Surrogate-model predictions

Calculations on Li on Hf's site next to interstitial H in monoclinic HfO2 (P21/c) with ML-estimated HSE06 (remark: shallow levels aren't counted) yield a trap level Et − Ev (-2/-4) of 5.01 eV.